| compound | space group | case | theory | remark | result |
|---|---|---|---|---|---|
| a-Ni₃₉Si₂₇N₃₄ | - | - | ML-DFT-r2SCAN | a learned potential made the glass | density 5.40 g/cm³ |
| Bi2HgGaO6 | P1 | - | ML-r2SCAN+U and HSE06 | - | static dielectric constant 26.6 |
| HfSiO₄ covered by RhZr | - | - | ML-DFT-r2SCAN | a learned potential made the glass | unrelaxed work of separation 2.23 J/m² |
| monoclinic La₅Pd₅Cu₂ | C2/m, #12 | - | ML-DFT-r2SCAN | - | formation energy -0.65 eV/atom |
| amorphous 57.5BaO·25Al₂O₃·17.5TiO₂ | - | - | ML-r2SCAN+rVV10 | a learned potential made the glass | formation energy -3.25 eV/atom |
| rhombohedral La₂ZnCoO₆ | R3̄, #148 | - | ML-r2SCAN+U | without LO-TO splitting | highest zone-center phonon 655 cm-1 |
| Fe3Si | Pm-3n | (100) surface | ML-BEEF-vdW, on RPBE's structures | - | adsorption energy of H by BEEF-vdW -0.57 eV |
| Zr3Fe on ZnO(000-1) | - | - | ML-r2SCAN with HSE06 band edges | this method failed a lab check | electron barrier -0.13 eV |